At the ML-r2SCAN+rVV10 level, Ge2Sb3AsPd6O15 [P-1] shows an estimated band gap of 0.51 eV.
According to ML-DFT (r2SCAN), orthorhombic RaSrSiO₄ [P2₁2₁2₁] has an electron effective mass of 0.41 m_e.
At the ML-r2SCAN+rVV10 with HSE06 band edges level, the interface between Os(0001) and zircon-structured ZrSiO₄(101) shows an electron barrier of 3.28 eV.
At the ML-DFT (r2SCAN) level, amorphous Si61Y32V7 oxynitride with 37% N (remark: a learned potential made the glass) shows a formation energy of -2.46 eV/atom.
At the ML-hybrid DFT (HSE06) level, the (012) surface plane of monoclinic CsRb₃Ca₁₀Ag₂Bi₂P₆ [Pm] (from the bulk band edges) shows an ionization potential of 3.01 eV.
At the ML-r2SCAN+rVV10 level, hexagonal TaSi₂(10-10) covered by tetragonal ZnF₂(101) (remark: this method failed a lab check) shows a work of separation of 1.86 J/m².
According to ML-DFT (r2SCAN), dilute-limit Ti incorporation in hexagonal palladium (Pd) [P6₃/mmc] has a heat of solution from its element of -3.16 eV.
At the ML-DFT (r2SCAN) level, orthorhombic Sr₃V₄Sb₂F₂₃ [P2₁2₁2₁] shows a static dielectric constant of 9.8.